Machine-learning estimates (not simulated directly):

Formula & Space group & Functional & Remark & Result \\
\hline
NPtCuTe & Cmm2 & ML-r2SCAN meta-GGA & probably metallic, and in good metals electrons carry most of the heat & amorphous limit of the lattice thermal conductivity 0.580 W/mK \\
AgSb$_4$O$_5$F$_7$ & Pm & ML-r2SCAN+rVV10 & - & magnetic moment per atom 0.000 μB per atom \\
Cu9InCo2 & P4/mmm & ML-r2SCAN meta-GGA & - & stiffness coefficient c$_{66}$ 85.2 GPa \\
Sr$_5$SeS$_2$O$_2$ & C2/m & ML-HSE06 hybrid DFT & - & predicted minimum direct band gap with spin-orbit coupling 3.50 eV \\
CuTh$_3$BaS$_3$ & P4/mmm & ML-r2SCAN+rVV10 & - & cohesive energy (E$_{coh}$) 5.88 eV atom⁻¹ \\
Zr$_3$HfSc$_4$ & C2/m & ML-r2SCAN meta-GGA & - & mean sound speed 2.77 km s⁻¹ \\
Pd$_3$Mo$_8$Ag$_3$Sc$_6$Ba$_{18}$ & R3m & ML-r2SCAN meta-GGA & probably metallic, and in good metals electrons carry most of the heat & amorphous limit of the lattice thermal conductivity 0.272 W/mK \\
ZrTa5Fe4Ru2 & P-62m & ML-r2SCAN meta-GGA & - & spectral position of the reflectivity minimum 506 nm \\
InAuLa$_3$ & C2/m & ML-r2SCAN meta-GGA & - & stiffness coefficient c$_{13}$ 31 GPa \\
Ti$_2$CuSr$_3$O$_8$ & C2/m & ML-r2SCAN+U & - & magnetic polarization J 0.008 T \\
Ti$_3$Mg$_3$O$_8$ & C2/c & ML-r2SCAN+U & - & magnetic moment per atom 0.001 μB per atom \\
Sr14H23C5N13O8 & P21 & ML-r2SCAN+rVV10 shifted to the HSE06 gap & - & direct optical absorption coefficient α at λ = 589 nm 0.0 per μm \\